Estimated by a model fitted to DFT

crystal, case, theory, remark, result
w-AlN, single In atom replacing Al adjacent to interstitial N, ML-estimated HSE06, shallow levels aren't counted, position of the +1/0 level above the VBM 2.15 eV
cubic BN, As at a site normally held by N with As at a site normally held by N as its nearest neighbour, ML-predicted HSE06, -, energy released by the reaction As_N(0) + As_N(+1) → As_N–As_N(+1) 0.4 eV
α-quartz SiO2, F_O-Cu_i pair, ML-HSE06, -, binding energy with pair and constituents neutral 4.15 eV
zinc-blende GaAs, complex of a Ba_Ga substitution and a Cu_Ga substitution, ML-estimated HSE06, -, energy gain upon Ba_Ga(0) + Cu_Ga(-1) → Ba_Ga–Cu_Ga(-1) 0.61 eV